Crystal	Method	Remark	Interface separation energy [J/m2]
VH2(111)/PmPo(100)	ML-r2SCAN+rVV10	this method failed a lab check	1.2
Dy(0001)/Sr2Nb2O7(010) [Cmcm]	ML-r2SCAN+rVV10	this method failed a lab check	2.2
VN(100)/ZrSi2(010)	ML-r2SCAN+rVV10	this method failed a lab check	2.5
ScSe(100)/Au(111)	ML-r2SCAN+rVV10	this method failed a lab check	1.7